Estimates, from a fitted model

Each compound, then its ML-estimated atomic volume [Å³/atom]
EuMg2P0.01Bi1.99 = 31
V2CoH4C4N1.95Br0.05O6 = 11.7
GdGe2Ag2 = 19.6
Cs6Na2P3 (No. 15) = 38
AlBrC2F3H2N = 14.0
Ni4AgB3O9 (No. 13) = 9.6
Tl2ReF6 = 16.6
Rb2P2S6 = 27
NaCdF3 = 13.7
TbFe4Sn12 = 21
AlPS2 = 21
KNa2B6ClO10 = 12.2
La2Se5Tl4 = 31
NaFeBi2O5 = 14.4
AgB6H9IN2 (No. 14) = 11.6
Na2LiMo3O12H3 = 12.8